# Properties predicted by machine learning for known or invented materials (not first-principles results)

Cu2MnGeTe2Se2 (space group Fmm2, No. 42) was studied in ML-r2SCAN meta-GGA, where its electron density of states mass equals 0.30 m_e. Within ML-r2SCAN+rVV10, C8H6N2O5Te (space group P-1, No. 2) is found to have an electron density of states mass of 6.6 m_e. Cs2Be2O3 (space group P21/c, No. 14) was studied in ML-r2SCAN meta-GGA, where its electron density of states mass equals 0.47 m_e. ordered HgGe0.5Si0.5P2 (space group I-4, No. 82) was studied in ML-r2SCAN meta-GGA, where its electron density of states mass equals 0.095 m_e. elpasolite Cs2AgBiBr6 was studied in ML-r2SCAN+rVV10, where its electron density of states mass equals 0.66 m_e. Within ML-r2SCAN meta-GGA, Cs2Mg4SiF14 (space group C2/m) is found to have an electron density of states mass of 0.55 m_e. Within ML-r2SCAN+U, Sr3CoNb2O9 (space group P-1, No. 2) is found to have an electron density of states mass of 1.65 m_e. Within ML-r2SCAN+rVV10, MgAl2Te4 (space group P-3m1, No. 164) is found to have an electron density of states mass of 0.41 m_e. Gd(NO3)3·6H2O (space group P-1, No. 2) was studied in ML-r2SCAN+rVV10, where its electron density of states mass equals 13.6 m_e. Cs2Li3Mg3VO9 (space group P-1, No. 2) was studied in ML-r2SCAN+U, where its electron density of states mass equals 11.8 m_e. RbNaTiO3 (space group C2/c) was studied in ML-r2SCAN meta-GGA, where its electron density of states mass equals 4.5 m_e. Within ML-r2SCAN+rVV10, Sc3BSe6 (space group P31m, No. 157) is found to have an electron density of states mass of 1.63 m_e. BiAuOSe (space group Cmme, No. 67) was studied in ML-r2SCAN meta-GGA, where its electron density of states mass equals 0.38 m_e. Within ML-r2SCAN meta-GGA, BaGa2GeO6 (space group C2/c) is found to have an electron density of states mass of 0.41 m_e. Within ML-r2SCAN+rVV10, Rb2Si4O9 (space group P31m, No. 157) is found to have an electron density of states mass of 0.48 m_e. GaSiV2O8 (space group Cmmm, No. 65) was studied in ML-r2SCAN meta-GGA, where its electron density of states mass equals 5.8 m_e.